Estimates from a network trained on simulations:

With ML-DFT (r2SCAN), we obtain for ZrS (space group Fm-3m, no. 225) a ρ(300 K) of 39.5 uOhm cm.
With ML-r²SCAN+rVV10, we obtain for Pb4VSn11Te16 (space group I4/mmm) a compression modulus of 44.4 GPa.
With ML-DFT (r2SCAN), we obtain for Sc3BiO6 (space group P2_1/m, no. 11) an electronic contribution to the dielectric constant from r2SCAN of 5.29.
Calculations on MoV2Ti5P3O20 (space group Pmma, no. 51) with ML-HSE06, on the structure from r²SCAN+U yield an ε∞ of 4.72.
Calculations on a (110)-oriented surface of alpha-FeSi2 with ML-DFT (r2SCAN) yield a specific surface energy of 1.70 J/m^2.
With ML-r²SCAN+rVV10 with HSE06 band edges, we obtain for the W(110)/ML SnO contact (remark: this method failed a lab check) a Schottky barrier Φn of 1.75 eV.
Calculations on Y15AgGe16Te48 (space group R3, no. 146) with ML-r²SCAN+rVV10 yield a G of 12.5 GPa.
Calculations on LaInTe (space group P4/nmm) with ML-DFT (r2SCAN) yield a bare plasma frequency ωpl of 3.85 eV.
With ML-r²SCAN+rVV10, we obtain for P6_3mc BeO(0001)B with a P-3m1 MgCl2(0001) overlayer, lattice match 3 (remark: this method failed a lab check) a work of separation of 0.28 J/m^2.
Calculations on a (10-1)-oriented surface of Cr2Sr3SiS8 (space group Pc, no. 7) with ML-r²SCAN+rVV10 yield an ionization potential of 4.49 eV.
With ML-DFT (r2SCAN), we obtain for a neutral V_La center in Ga3Pt4La2 (space group C2/m, no. 12) (La-rich limit) a defect formation enthalpy ΔHf of 4.17 eV.
Calculations on ZrO1.556N0.296 glass with ML-r²SCAN with HSE06's shift (remark: a learned potential made the glass; this method failed a lab check) yield an estimated Tauc gap of 3.73 eV.